Estimated by a model fitted to DFT

When the Cl_Ge substitutional defect next to one In atom in place of a host Ge atom in diamond-cubic Ge is calculated with ML-HSE06 (remark: shallow levels aren't counted), the transition level above valence band (+2/+1) is 0.33 eV.